# Machine-learning estimates (not simulated directly)

| formula | functional | remark | electron barrier [eV] |
|---|---|---|---|
| film of VPd2 on In2AsP(110) | ML-r²SCAN with HSE06 band edges | this method failed a lab check | -0.02 |
| film of ScB12 on GaSb(110) | ML-r²SCAN with HSE06 band edges | this method failed a lab check | 0.24 |
| CoSn2 on Si(111), with segregated Ti | ML-r²SCAN with HSE06 band edges | this method failed a lab check | 0.45 |
| film of V3Pd on 6H-SiC(0001) | ML-r²SCAN with HSE06 band edges | this method failed a lab check | 0.73 |
| film of YSi on c-BN(001) | ML-r²SCAN with HSE06 band edges | this method failed a lab check | 3.39 |
| film of MgAg on AlGaSb2(001) | ML-r²SCAN with HSE06 band edges | this method failed a lab check | 0.36 |
| film of ScPt on 3C-SiC(001) | ML-r²SCAN with HSE06 band edges | this method failed a lab check | 0.51 |
| film of Zr3Ir on diamond(001) | ML-r²SCAN with HSE06 band edges | this method failed a lab check | 3.97 |
| TaIr on CdSe(0001) | ML-r²SCAN with HSE06 band edges | this method failed a lab check | -0.40 |
| film of La3Sn7 on Si(111), with interfacial Sc | ML-r²SCAN with HSE06 band edges | this method failed a lab check | 0.34 |
| film of Pd2Ga on InAs(001) | ML-r²SCAN with HSE06 band edges | this method failed a lab check | -0.31 |
| film of IrGe on ZnO(10-10) | ML-r²SCAN with HSE06 band edges | this method failed a lab check | 0.01 |
| film of ZrMo2 on ZnO(0001) | ML-r²SCAN with HSE06 band edges | this method failed a lab check | -0.29 |
| film of YPd3 on GaAs(001) | ML-r²SCAN with HSE06 band edges | this method failed a lab check | 0.58 |
| film of YRh on Ge(110) | ML-r²SCAN with HSE06 band edges | this method failed a lab check | 0.49 |
| film of Ni2In3 on diamond(001) | ML-r²SCAN with HSE06 band edges | this method failed a lab check | 4.44 |
| film of CoIn2 on AlGaAs2(001) | ML-r²SCAN with HSE06 band edges | this method failed a lab check | 1.00 |
| film of Sc3In on diamond(111) | ML-r²SCAN with HSE06 band edges | this method failed a lab check | 4.03 |
| CaSn3 on CdS(10-10) | ML-r²SCAN with HSE06 band edges | this method failed a lab check | -0.13 |
| film of Zr3Cu4Si2 on GaN(0001) | ML-r²SCAN with HSE06 band edges | this method failed a lab check | 0.52 |
| ScRu on InGaAs2(110) | ML-r²SCAN with HSE06 band edges | this method failed a lab check | -0.20 |
| film of TaAl3 on SiGe(001) | ML-r²SCAN with HSE06 band edges | this method failed a lab check | 0.55 |
| film of Ni2Ge on InGaP2(001) | ML-r²SCAN with HSE06 band edges | this method failed a lab check | 0.89 |
| film of Ru2P on GaP(110) | ML-r²SCAN with HSE06 band edges | this method failed a lab check | 1.13 |
| film of MgAg on GaN(0001) | ML-r²SCAN with HSE06 band edges | this method failed a lab check | 1.20 |
| film of Ni3Ga on Ge(111) | ML-r²SCAN with HSE06 band edges | this method failed a lab check | 0.63 |
| film of Ru2Si on CdTe(001) | ML-r²SCAN with HSE06 band edges | this method failed a lab check | 0.49 |
| film of YTe on GaN(10-10) | ML-r²SCAN with HSE06 band edges | this method failed a lab check | 0.70 |
| film of ZrSi2 on GaN(10-10) | ML-r²SCAN with HSE06 band edges | this method failed a lab check | 0.74 |
| film of Mo2N on AlGaN2(000-1) | ML-r²SCAN with HSE06 band edges | this method failed a lab check | 2.35 |
| film of Ta2Co on ZnO(0001) | ML-r²SCAN with HSE06 band edges | this method failed a lab check | -0.77 |
| film of Pd2B on H-terminated diamond(110) | ML-r²SCAN with HSE06 band edges | this method failed a lab check | 4.83 |